Estimated by a model fitted to DFT

{"formula": "copper (111)/TiTc (100)", "xc": "ML-predicted r²SCAN+rVV10", "work of separation [J/m²]": 3.5}
{"formula": "NdGa₂ (101̄1)/ZrW₂ (100)", "xc": "ML-predicted r²SCAN+rVV10", "work of separation [J/m²]": 3.6}
{"formula": "barium stannate (110)/gadolinium scandate (001)", "xc": "ML-predicted r²SCAN+rVV10", "work of separation [J/m²]": 3.3}
{"formula": "tantalum diarsenide (201̄)/lutetium nitride (100)", "xc": "ML-predicted r²SCAN+rVV10", "remark": "this method failed a lab check: work of separation", "work of separation [J/m²]": 1.3}
{"formula": "copper monotelluride (001)/rhombohedral germanium telluride (112̄0)", "xc": "ML-predicted r²SCAN+rVV10", "remark": "this method failed a lab check: work of separation", "work of separation [J/m²]": 0.3}
{"formula": "Ti₃B₄ (001)/Ag₃Sn (001)", "xc": "ML-predicted r²SCAN+rVV10", "work of separation [J/m²]": 2.5}
{"formula": "silver (110)/chromium aluminum carbide (0001)", "xc": "ML-predicted r²SCAN+rVV10", "work of separation [J/m²]": 2.7}
{"formula": "I4/m Ti4O5(001) on R32 Ni3S2(10-11)", "xc": "ML-predicted r²SCAN+rVV10", "work of separation [J/m²]": 2.2}
{"formula": "interface between CuZn (110) and strontium molybdate (112)", "xc": "ML-predicted r²SCAN+rVV10", "remark": "this method failed a lab check: a work of adhesion's change between two substrates", "work of separation [J/m²]": 0.6}
{"formula": "CoGa₃ (001)/tetragonal yttrium disilicide (001)", "xc": "ML-predicted r²SCAN+rVV10", "work of separation [J/m²]": 3}
{"formula": "ThNi₂ (101̄1)/cesium sulfide (001)", "xc": "ML-predicted r²SCAN+rVV10", "remark": "this method failed a lab check: work of separation", "work of separation [J/m²]": 0.8}
{"formula": "Ca(001) on NaCl(001) (rock salt structure)", "xc": "ML-predicted r²SCAN+rVV10", "remark": "this method failed a lab check: a work of adhesion's change between two substrates", "work of separation [J/m²]": 0.2}
{"formula": "δ-NbN (100)/pentaniobium trisilicide (100)", "xc": "ML-predicted r²SCAN+rVV10", "work of separation [J/m²]": 3.2}
{"formula": "interface between CuAu (101) and S-ended Ti₂SC (0001)", "xc": "ML-predicted r²SCAN+rVV10", "remark": "this method has passed no lab check, and failed one on pairs that react", "work of separation [J/m²]": 1.5}
{"formula": "MnIr (110)/BiAlO₃ (112̄0)", "xc": "ML-predicted r²SCAN+rVV10", "remark": "this method failed a lab check: work of separation", "work of separation [J/m²]": 2.4}
{"formula": "lead (100)/gold (100)", "xc": "ML-predicted r²SCAN+rVV10", "work of separation [J/m²]": 1.8}